Output of a DFT surrogate for possibly hypothetical materials (not simulated directly).

Formula & Symmetry & System & Functional & Remark & Result \\
\hline
GaSb(100)–NbPtSi interface & - & - & ML-r2SCAN with HSE06 band edges & this method failed a lab check & electron barrier height 0.45 eV \\
amorphous GeO2/Ga2O3-doped Ta2O5 (16.5 mol% GeO2 and 3.7 mol% Ga2O3) & - & - & ML-r2SCAN & a learned potential made the glass & static k value 17.0 \\
Ba2Be2B2TeO10 & Cmce, No. 64 & 300 K & ML-r2SCAN & - & k_L (no isotope scattering) 3.6 W/mK \\
1T'-MoTe2(001)/trigonal CaO2H2(0001) contact & - & - & ML-r2SCAN+rVV10 with HSE06 band edges & this method failed a lab check & electron barrier height 4.81 eV \\
F-terminated diamond(111)–RhPb2 interface & - & - & ML-r2SCAN with HSE06 band edges & this method failed a lab check & electron barrier height 0.72 eV \\
BaSnO3/KTa0.25Nb0.75O3 on LaInO3(001) & - & - & an ML model of a dielectric-dependent hybrid with spin–orbit coupling & this method failed a lab check & valence band discontinuity ΔE_v (positive if higher in BaSnO3) -0.58 eV \\
BaP2O4 & C2/c, No. 15 & - & ML-r2SCAN & - & shear modulus μ 13.0 GPa \\
RbCa2IO6 & Pnnm, No. 58 & Te dopant on an I site, optimal growth conditions for forming the defect & ML-r2SCAN with HSE06 band edges & further charges may be stable & formation energy (E_F = E_g/2) -0.12 eV \\